Estimated by a model fitted to DFT

Compound & Functional & Remark & Work of separation [J/m²] \\
\hline
HfGeO$_4$(001) [I4$_1$/a]/SiO$_2$(100) [P4$_1$2$_1$2] stack & ML-predicted r²SCAN+rVV10 & - & 2.3 \\
NbAs$_2$(001) [C2/m]/ZrN(100) [Fm$\bar{3}$m] stack & ML-predicted r²SCAN+rVV10 & - & 2.35 \\
Nb$_3$Sn(100) [Pm$\bar{3}$n]/InTe(111) [Fm$\bar{3}$m] stack & ML-predicted r²SCAN+rVV10 & - & 2.38 \\
LiTl(100) [Pm$\bar{3}$m]/AlF$_3$(10$\bar{1}$4) [R$\bar{3}$c] stack & ML-predicted r²SCAN+rVV10 & this method failed a lab check: work of separation & 0.95 \\